ML estimates for materials that may not exist.

We ran ML-r²SCAN on tetragonal AmAsO4 [I4_1/a] and found that its electron effective mass is 15.0 m_e.

When Fm-3m NaBr(100) on C2/c Y2MoO6(100) is calculated with ML-r²SCAN+rVV10 with HSE06 band edges, the valence offset (film less substrate) is -0.41 eV.